Estimated by a model fitted to DFT

crystal  space group  system  method  remark  result
diamond-cubic Ge  Fd-3m  first-neighbour pair formed by a single Al atom replacing Ge and interstitial Cu  ML-HSE06  -  binding energy at E_F = mid-gap 0.42 eV
silicon  -  complex of a single Se atom replacing Si and the Pd_Si substitutional defect at nearest-neighbour separation  ML-HSE06  -  stabilization energy of the pair in Pd_Si(0) + Se_Si(+1) → Pd_Si–Se_Si(+1) 1.34 eV
4H-SiC  P6_3mc  pair made of a vanadium dopant on a C site and an As dopant on a Si site  ML-estimated hybrid DFT (HSE06)  -  binding energy of the complex for (As_Si–vanadium_C)^+2 formed from As_Si^+1 + vanadium_C^+1 (positive means attraction) 0.09 eV
wurtzite GaN  -  Cd atom occupying a Ga site paired with an Y atom occupying a Ga site  surrogate HSE06  shallow levels aren't counted  0/-1 charge-state transition energy above the VBM 0.5 eV
alpha-Al2O3  R-3c  complex of a Ba_Al substitution and an extra, interstitial hydrogen atom  ML-predicted HSE06  -  complex binding energy with E_F at the valence band's top 0.18 eV
monoclinic ZrO2  P21/c  substitutional Se on the O site next to one Ge atom in place of a host Zr atom  ML-predicted HSE06  shallow levels aren't counted  energy of the 0/-2 transition above the valence band top 4.01 eV
β-Ga2O3  -  Sn_Ga-K_i complex  ML-HSE06  -  pair binding energy at total charge +2 -0.38 eV
h-BN  P63/mmc  Al at a site normally held by B next to interstitial K  ML-predicted HSE06  -  binding energy in the neutral charge state 1.91 eV
monoclinic HfO2  P21/c  interstitial N immediately neighbouring interstitial Cu  ML-predicted HSE06  -  fixed-charge binding energy (q = +3) -0.03 eV
zinc-blende ZnS  -  Ni atom at an interstitial site beside Y substituting for Zn  ML-estimated HSE06  shallow levels aren't counted  thermodynamic +2/+1 level above the valence band 0.92 eV
bixbyite Y2O3  -  C_O-Ge_Y pair  ML-estimated HSE06  shallow levels aren't counted  +7/+5 thermodynamic level (from VBM) 1.35 eV
zinc-blende AlAs  F-43m  nearest-neighbour configuration of interstitial H and Zr on the Al sublattice  estimated HSE06  -  pair binding energy for a Fermi level at the valence band's top -0.15 eV